A machine-learned model estimated all of the following values to approximate the stated functional; they are not calculations or measurements. Some random noise has been added.

The estimated r2SCAN prediction for the relaxed work of separation of a film of Os(0001) on W-ended tungsten carbide-type WC(0001) with O at an areal density of 9.1 nm^-2 at the interface (remark: not checked against measurements) is about 1.28 J/m².
In the case of zinc blende-type SiC(110) covered first with F at a dose of 3.7e14 cm^-2 and then with Cd(0001) (remark: not checked against measurements), the interfacial work of separation from estimated r2SCAN is 0.95 J/m².
For the interfacial work of separation of Ru-ended caesium chloride-type RuSi(111) covered first with 6.8e14 atoms/cm² of Cr and then with TiN(001) (remark: not checked against measurements), estimated r2SCAN yields 2.6 J/m2.
With estimated r2SCAN, the relaxed adhesion energy (work per area to split the interface, minimized over which surface keeps the impurity) for the Mo(110)/rock salt-type CaO(110) junction incorporating 3.1e14 Cl atoms per square centimetre (remark: not checked against measurements) is about 0.37 J/m².
In this work, the work of separation (relaxed separated slabs minus the joined interface, per unit area, with the impurity on its preferred side) for the Au(111)/α-MoB-type WB(112) boundary decorated with H at 0.81 monolayer coverage (remark: not checked against measurements) at the estimated r2SCAN level is about 0.8 J/m².
Density functional theory with estimated r2SCAN puts the relaxed separation work (lower of the values for leaving the impurity on the film or on the substrate) for an interface holding 1/2 ML of Cl between Cu(111) and tugarinovite-type MoO2(100) (remark: not checked against measurements) at 0.6 J/m².
